Neural-network predictions for known or invented materials (not simulated directly).

[ML-PBEsol + spin-orbit coupling] Hf6NiAlSb (P-62c, hexagonal): resistivity ρ at 300 K = 71 μΩ cm
[ML-r2SCAN+rVV10] Ga2Al2SnAs2Se (Fmm2, orthorhombic): G-modulus = 36 GPa
[ML-r2SCAN+rVV10] non-crystalline Se0.72Sb0.2As0.08 (remark: a learned potential made the glass): mass density ρ_m = 4.8 g/cm^3
[ML-r²SCAN] HfMgSe3 (Pnma): ΔE_f = -1.4 eV/atom